- Pt5Na2K3F15 (Pmm2): ML-r2SCAN estimated hydrostatic deformation potential of the lowest direct gap (dE/d ln V) 0.19 eV